# Neural-network predictions for materials that may not exist

ML-r²SCAN+U gives MnCrF₅ (space group P4₁) a m_h* of 11.5 m_0.